InGeIrRu (space group P-1) by ML-DFT-r2SCAN => elastic constant C66 81.0 GPa
FeAgOS (space group C2/m) by ML-DFT-r2SCAN => elastic constant C66 26.0 GPa
LaAlTe (space group P4/nmm) by ML-r2SCAN+rVV10 => elastic constant C66 46.6 GPa
Tl16Ga3Bi12Pb (space group Pban) by ML-DFT-r2SCAN => elastic constant C66 13.4 GPa
TiRhIrSn (space group I4̄m2) by ML-DFT-r2SCAN => elastic constant C66 158.8 GPa
VSn3Ta2 (space group I4mm) by ML-DFT-r2SCAN => elastic constant C66 88.7 GPa
Ca₃MnZnPt₃ (space group Pnma) by ML-DFT-r2SCAN => elastic constant C66 36.5 GPa
LaMg₄Al₂ (space group P4₂/mnm) by ML-DFT-r2SCAN => elastic constant C66 35.8 GPa